Machine-learning estimates, not calculations

polar orthorhombic HfO2, nearest-neighbor pair of an extra, interstitial Mn atom and a Na atom occupying a Hf site by ML-HSE06 -> binding energy for Na_Hf(-3) + Mn_i(-1) → Na_Hf–Mn_i(-4) -0.03 eV